* film of orthorhombic ZnSiN₂(010) on cubic CdSe(110), lattice match 3: ML-r2SCAN+rVV10 (remark: this method failed a lab check) ideal work of separation (W_sep) 0.69 J m⁻²
* film of TaN(101̄1) [P6̄m2] on cubic TlBr(110): ML-r2SCAN+rVV10 (remark: this method failed a lab check) ideal work of separation (W_sep) 1.85 J m⁻²
* film of monoclinic Ta₂Se₃(101̄) on B1 MgO(100): ML-r2SCAN+rVV10 (remark: this method failed a lab check) ideal work of separation (W_sep) 0.36 J m⁻²
* film of trigonal HfTe₂(0001) on orthorhombic Sc₂Se₃(001): ML-r2SCAN+rVV10 (remark: this method failed a lab check) ideal work of separation (W_sep) 0.30 J m⁻²
* I4/mmm Bi2O2Se(101) on Pna21 BiInO3(010): ML-r2SCAN+rVV10 (remark: this method failed a lab check) ideal work of separation (W_sep) 0.80 J m⁻²
* film of cubic SrTiO₃(100) on hexagonal GaN(0001)A, lattice match 3: ML-r2SCAN+rVV10 (remark: this method failed a lab check) ideal work of separation (W_sep) 2.56 J m⁻²
* film of orthorhombic Pd₃Te₂(110) on orthorhombic GeSe(100): ML-r2SCAN+rVV10 (remark: this method failed a lab check) ideal work of separation (W_sep) 0.83 J m⁻²
* film of orthorhombic CsO(011) on tetragonal SrHCl(001): ML-r2SCAN+rVV10 (remark: this method failed a lab check) ideal work of separation (W_sep) 0.12 J m⁻²
* film of cubic Rb₂O(110) on monoclinic Bi₂O₃(101̄): ML-r2SCAN+rVV10 (remark: this method failed a lab check) ideal work of separation (W_sep) 0.95 J m⁻²
* film of rhombohedral Bi₂Te₃(0001) on hexagonal WS₂(0001), lattice match 2: ML-r2SCAN+rVV10 (remark: this method failed a lab check) ideal work of separation (W_sep) 0.26 J m⁻²
* film of anti-ThCr2Si2-type Gd₂BiO₂(001) on chalcopyrite MgGeAs₂(001): ML-r2SCAN+rVV10 (remark: this method failed a lab check) ideal work of separation (W_sep) 2.48 J m⁻²
* Fm-3m NiSi2(111) on P3121 GeO2(10-10), fit 2: ML-r2SCAN+rVV10 (remark: this method failed a lab check) ideal work of separation (W_sep) 2.31 J m⁻²
* R-3c ZnCO3(10-14) on P-62m TaN(10-11): ML-r2SCAN+rVV10 (remark: this method failed a lab check) ideal work of separation (W_sep) 1.55 J m⁻²
* film of orthorhombic V₂B₃(111) on cubic BaO(100): ML-r2SCAN+rVV10 (remark: this method failed a lab check) ideal work of separation (W_sep) 1.18 J m⁻²
* film of cubic Sr₃SnO(111) on antifluorite Na₂Te(111): ML-r2SCAN+rVV10 (remark: this method failed a lab check) ideal work of separation (W_sep) 0.67 J m⁻²
* P63/mmc Nb4AlC3(0001) on Cmc21 Bi2SiO5(100): ML-r2SCAN+rVV10 (remark: this method failed a lab check) ideal work of separation (W_sep) 3.57 J m⁻²
* Fm-3m LaS(100) on P63/mmc WS2(0001): ML-r2SCAN+rVV10 (remark: this method failed a lab check) ideal work of separation (W_sep) 0.84 J m⁻²
* P63mc MgTe(11-20) on I4/mmm Rb2CaH4(001): ML-r2SCAN+rVV10 (remark: this method failed a lab check) ideal work of separation (W_sep) 0.42 J m⁻²
* film of hexagonal Dy(0001) on hexagonal CdSe(0001)A: ML-r2SCAN+rVV10 (remark: this method failed a lab check) ideal work of separation (W_sep) 2.13 J m⁻²
* film of rhombohedral double perovskite Ba₂BiSbO₆(011̄2) on cubic La₂Hf₂O₇(110): ML-r2SCAN+rVV10 (remark: this method failed a lab check) ideal work of separation (W_sep) 1.12 J m⁻²
* film of orthorhombic CaSnO₃(010) on hexagonal BN(0001): ML-r2SCAN+rVV10 (remark: this method failed a lab check) ideal work of separation (W_sep) 0.49 J m⁻²
* film of trigonal CaCd₂Sb₂(101̄1) on scheelite HfGeO₄(103): ML-r2SCAN+rVV10 (remark: this method failed a lab check) ideal work of separation (W_sep) 1.50 J m⁻²
* film of MgCu2-type ScNi₂(111) on monoclinic HfO₂(101̄): ML-r2SCAN+rVV10 (remark: this method failed a lab check) ideal work of separation (W_sep) 2.33 J m⁻²
* C2/c Cu6Sn5(001) on Fm-3m YSe(100), fit 2: ML-r2SCAN+rVV10 (remark: this method failed a lab check) ideal work of separation (W_sep) 1.38 J m⁻²